A fitted model's guesses.

Task: estimate the ML-DFT-r2SCAN result for SmAu3Ni12 (P4/mmm).
Answer: resistivity times mean free path along best axis 11.1 ×10⁻¹⁶ Ω m²

Q: What does ML-DFT-r2SCAN give for TiV<sub>2</sub>Hf (P4<sub>2</sub>/mmc)?
A: The resistivity times mean free path along best axis is 17.2 ×10⁻¹⁶ Ω m².

Q: What does ML-DFT-r2SCAN give for Sr<sub>2</sub>Pd<sub>6</sub>As (C2/m)?
A: The resistivity times mean free path along best axis is 14.6 ×10⁻¹⁶ Ω m².

Task: estimate the ML-DFT-r2SCAN result for LiRhAs<sub>2</sub> (P4/nmm).
Answer: resistivity times mean free path along best axis 11.1 ×10⁻¹⁶ Ω m²

Task: estimate the ML-DFT-r2SCAN result for Th<sub>3</sub>Ni<sub>7</sub>Al<sub>2</sub> (R-3m).
Answer: resistivity times mean free path along best axis 12.2 ×10⁻¹⁶ Ω m²

Task: estimate the ML-DFT-r2SCAN result for Fe<sub>2</sub>Ni<sub>9</sub>Ir (P4/mmm).
Answer: resistivity times mean free path along best axis 8.0 ×10⁻¹⁶ Ω m²

Task: estimate the ML-DFT-r2SCAN result for SrPdSn<sub>2</sub>Ge (I4mm).
Answer: resistivity times mean free path along best axis 19.1 ×10⁻¹⁶ Ω m²

Q: What does ML-DFT-r2SCAN give for BaCaAg (Imma)?
A: The resistivity times mean free path along best axis is 21.2 ×10⁻¹⁶ Ω m².